Neural-network predictions for materials that may not exist (not simulated directly):

[ML-r2SCAN, quasi-harmonic to first order] V3Cr3Co2Ni intermetallic (space group P4/mbm): average linear CTE at 300 K (r2SCAN) = 10 ppm/K
[ML-r2SCAN+U] h-MnScO3: estimated band gap = 1.3 eV
[ML-r2SCAN+rVV10 with HSE06 band edges] P63mc ZnS(10-10) [4H polytype] on F-43m SiC(110): VBO (ZnS − SiC) = -0.3 eV
[ML-r²SCAN] La2YIn intermetallic (space group P4/mmm): formation energy per atom = -0.3 eV per atom
[ML-r²SCAN] strontium scandium oxide (Sr4Sc3O10) (space group I4/mmm): unscreened plasma frequency = 1.5 eV
[ML-r²SCAN] La4Ge5Si2 (space group P212121): unscreened plasma frequency = 2.2 eV
[ML-r2SCAN+rVV10] Ca15Y5CoSn3Bi8 (space group Pbam) (remark: without LO-TO splitting): maximum zone-center phonon frequency (no LO-TO splitting) = 241 cm-1
[ML-r²SCAN] ScGa24Al7N32 (space group P1): conduction-band effective mass = 0.24 m_e
[ML-r2SCAN with HSE06 band edges] Y3Si5 on GaN(10-10) (remark: this method failed a lab check): Schottky barrier height for electrons = 0.7 eV
[ML-r2SCAN+U] CaLaCrTiO6 (space group Pc), at 300 K: isotope-pure lattice thermal conductivity (LTC) = 5 W/m-K
[ML-r²SCAN] ordered Hf0.5Ti2.5N2 (space group C2/m): K0 = 213 GPa
[ML-HSE06+D3] HgZnTe2 (space group R3m): static dielectric constant ε0 = 14
[ML-r²SCAN] ZrO2 with an AgHf metal gate (remark: a learned potential made the glass): ideal work of separation with unrelaxed surfaces = 2.7 J/m2
[an ML model of the study of a defect (r2SCAN+rVV10, against HSE06's band edges)] Cd3Te2S (space group P3m1), Ti-for-Cd substitution (remark: further charges may be stable): defect formation energy at mid-gap under the most favorable growth conditions = 1.2 eV
[ML-r²SCAN] Li12Mg3Hf2Zr7N18 (space group Cm): formation energy per atom = -1.4 eV per atom
[ML-HSE06+SOC] Al0.1875Ga0.8125As0.75P0.25/Ge grown on Al0.25Ga0.75As(001) (remark: this method failed a lab check): CBO (Ge − Al0.1875Ga0.8125As0.75P0.25) = -0.2 eV